Surrogate-model predictions

Compound & Space group & Case & Functional & Remark & Result \\
\hline
hafnon (hafnium silicate) & - & interstitial Na atom paired with a N-on-O substitution & estimated DFT-HSE06 & shallow levels aren't counted & trap level E$_t$ − E$_v$ (5+/2+) 0.72 eV \\
monoclinic zirconia & P2$_1$/c, No. 14 & Re-on-Zr substitution paired with a Fe-on-Zr substitution & ML-estimated DFT-HSE06 & shallow levels aren't counted & trap level E$_t$ − E$_v$ (−/2−) 4.09 eV \\